Surrogate-model predictions for possibly hypothetical materials (not first-principles results):

formula; method; remark; work of separation W_sep [J/m2]
Ti₂O₃(011̄2) [R3̄c] with a Sn(110) [I4₁/amd] overlayer, fit 2; ML-r2SCAN+rVV10; this method failed a lab check; 1.0
SiC(110) [F4̄3m] with a Cs₂HgO₂(001) [I4/mmm] overlayer; ML-r2SCAN+rVV10; this method failed a lab check; 0.3
TaSi₂(0001) [P6₄22] with a V₃Sb(100) [Pm3̄n] overlayer; ML-r2SCAN+rVV10; this method failed a lab check; 4.3
GdScO₃(100) [Pnma] with a ZnTe(110) [F4̄3m] overlayer; ML-r2SCAN+rVV10; this method failed a lab check; 0.8
LaOS(201) [Cmce] with a ZnCr₂O₄(111) [Fd3̄m] overlayer; ML-r2SCAN+rVV10; this method failed a lab check; 1.6
Fd-3m Si(100) on P-6m2 WC(10-10); ML-r2SCAN+rVV10; this method failed a lab check; 3.2
Fm-3m NdSe(100) on Fd-3m CoAl2O4(100); ML-r2SCAN+rVV10; this method failed a lab check; 2.2
SrMg(110) [Pm3̄m] with a Ta₂C(0001) [P3̄m1] overlayer; ML-r2SCAN+rVV10; this method failed a lab check; 2.4
Ti₅Se₄(110) [I4/m] with a NdSF(001) [P4/nmm] overlayer; ML-r2SCAN+rVV10; this method failed a lab check; 0.8
BN(0001) [P6₃/mmc] with an Ir₃Si(001) [I4/mcm] overlayer; ML-r2SCAN+rVV10; this method failed a lab check; 0.5
I-42d ZnGeAs2(101) on I4/mmm BaO2(001); ML-r2SCAN+rVV10; this method failed a lab check; 0.5
LaN(100) [Fm3̄m] with a Ti₂GaC(0001) [P6₃/mmc] overlayer; ML-r2SCAN+rVV10; this method failed a lab check; 2.7